Estimates from a network trained on simulations for known or invented materials (not calculations).

When AlZnAgO3 [C2/m] (temperature: 300) is calculated with ML-r2SCAN, the Tr(κL)/3 of the isotopically pure material at 300 K (BTE, r2SCAN functional) is 14.9 W/(m·K).
We ran ML-r2SCAN on the (010) surface of In2AlN3 [Cmc21] and found that its VBM depth below vacuum is 5.39 eV.
When Ni3TeO6 [R-3] is calculated with ML-r²SCAN+U, the effective mass of holes is 7.8 m₀.
We ran ML-HSE06+SOC on In0.0625Al0.625Ga0.3125As/Al0.125Ga0.875As0.9375Sb0.0625 on a (001) GaAs substrate (remark: this method failed a lab check) and found that its conduction band offset ΔEc (positive if lower in In0.0625Al0.625Ga0.3125As) is -0.23 eV.
We ran ML-r²SCAN+U on the (2 1 1) facet of ZnTiMoP3O12 [Pmna] and found that its E_surf is 0.90 J m-2.
We ran ML-r2SCAN on the (0 1 2) facet of TiZr3C4 [P1] and found that its workfunction is 3.96 eV.
We ran ML-r²SCAN+rVV10 on C16H16N4OS [P-1] and found that its ΔHf is -0.04 eV atom⁻¹.
We ran ML-PBEsol on Pb2Pt5Ca [Cmm2] and found that its bulk modulus K is 135 GPa.
When TiGdSbO6 [I222] is calculated with ML-r²SCAN, quasi-harmonic to first order, the r2SCAN-calculated average linear thermal expansivity at T = 300 K is 5.5 ppm/K.
We ran ML-r²SCAN+rVV10 on In4CsSb5 [Ia-3] and found that its shear modulus is 17.0 GPa.
When Zn4VHf [P21212] is calculated with ML-HSE06, the estimated band gap is 0.00 eV.
When the (101) surface of NaGaAs [C2/m] (from the bulk band edges) is calculated with ML-HSE06, the VBM depth below vacuum is 3.59 eV.
When a film of ZrAg on InGaAs2(001) is calculated with ML-r²SCAN with HSE06 band edges (remark: this method failed a lab check), the n-type barrier height is -0.21 eV.
We ran ML-r2SCAN on Hf7MgC4N4 [R3m] and found that its bulk modulus K is 243 GPa.
When SiRhMg [Pnma] is calculated with ML-r2SCAN (remark: without LO-TO splitting), the top zone-centre optical mode is 400 cm-1.
When Y2Zn2Se5 [C2221] is calculated with ML-G0W0 with spin-orbit coupling, the estimated band gap is 2.55 eV.